{"compound": "Hf5Ti4O10", "space_group": "C2/m, monoclinic", "method": "ML-r2SCAN", "enthalpy of formation [eV atom⁻¹]": -2.94}
{"compound": "amorphous As0.29Te0.64Se0.07", "method": "ML-r2SCAN+rVV10", "remark": "a learned potential made the glass", "elastic modulus (E) [GPa]": 18.8}
{"compound": "AgC2O2F4·3H2O", "space_group": "P21/c, monoclinic", "method": "ML-r2SCAN+rVV10", "shear modulus μ [GPa]": 9.0}
{"compound": "Hf23Ti8MnO64", "space_group": "Cm, monoclinic", "method": "ML-r2SCAN", "enthalpy of formation [eV atom⁻¹]": -3.60}
{"compound": "PrCuS2 (001) [P21/c]/BaSnO3 (100) [Pm-3m] heterojunction", "method": "ML-r2SCAN+rVV10 with HSE06 band edges", "remark": "4f levels left out", "ΔE_v (PrCuS2 relative to BaSnO3) [eV]": 2.49}
{"compound": "K2LiNpS4", "space_group": "P2/m, monoclinic", "system": "S antisite on the Li site", "method": "ML-r2SCAN+rVV10 with HSE06 band edges", "remark": "further charges may be stable", "transition level ε(0/+1) measured from the VBM [eV]": 0.91}
{"compound": "In0.0625Al0.1875Ga0.75N/Al0.75Ga0.25N on GaN(10−10)", "method": "ML-HSE06 + spin-orbit coupling", "remark": "this method failed a lab check", "ΔE_v (In0.0625Al0.1875Ga0.75N relative to Al0.75Ga0.25N) [eV]": 0.36}
{"compound": "Rh3MgB4", "space_group": "Pm, monoclinic", "method": "ML-PBEsol", "electron-phonon resistivity at 300 K [uOhm cm]": 45.4}
{"compound": "RhZn7", "space_group": "Fm-3m", "system": "(100) surface", "method": "ML-r2SCAN", "electron work function [eV]": 4.17}
{"compound": "Cr7Ga3GeMo6N3", "space_group": "C2/m, monoclinic", "method": "ML-r2SCAN", "electron-phonon resistivity at 300 K [uOhm cm]": 109}
{"compound": "Li3Ta4Ru3RhGe4", "space_group": "P-43m, cubic", "method": "ML-HSE06", "predicted E_gap [eV]": 1.22}
{"compound": "amorphous Ga51Co49 oxide", "method": "ML-r2SCAN", "remark": "a learned potential made the glass", "zero-frequency dielectric constant": 12.0}